Estimated by a model fitted to DFT

We ran ML-r2SCAN+rVV10 on a trigonal Te(101̄0)/tetragonal Ba₂SnO₄(001) stack and found that its work of separation per unit area is 0.36 J m-2.
When a rhombohedral LaCuO₃(011̄2)/hexagonal Cd(101̄0) stack is calculated with ML-r2SCAN+rVV10, the work of separation per unit area is 2.59 J m-2.
When a tetragonal TiAl(001)/tetragonal HfO₂(001) stack is calculated with ML-r2SCAN+rVV10 (remark: this method failed a lab check: work of separation), the work of separation per unit area is 2.58 J m-2.
When a fcc Ag(100)/cubic TiCoSb(110) stack is calculated with ML-r2SCAN+rVV10 (remark: this method failed a lab check: work of separation), the work of separation per unit area is 2.13 J m-2.